Estimated by a model fitted to DFT

- zinc-blende CdTe, I on Te's site next to La on Cd's site: surrogate HSE06 neutral-state association energy 0 eV
- wurtzite GaN (space group P63mc), Ta on Ga's site next to interstitial Cu: surrogate HSE06 energy lowering upon pairing, Ta_Ga(0) + Cu_i(+1) + e⁻ → Ta_Ga–Cu_i(0) 1.22 eV
- InGaZnO4 (space group P2/m), As on Zn's site next to interstitial F, an ordered alloy: ML-estimated HSE06 binding energy (positive if they attract) (Fermi level at the valence band's top) -0.09 eV
- TaC (space group Fm-3m), Br on the C site paired with a C vacancy, rock-salt: ML-estimated r2SCAN migration energy 4.98 eV